# Neural-network predictions for real and hypothetical materials (not simulated directly)

We ran ML-r2SCAN on CaRu2As2(105) surface (I4/mmm) and found that its work function is 3.55 eV.
We ran ML-r²SCAN+rVV10 on non-crystalline Ga17Ge6As18Te59 (at.%) (remark: a learned potential made the glass) and found that its Young's modulus is 23.1 GPa.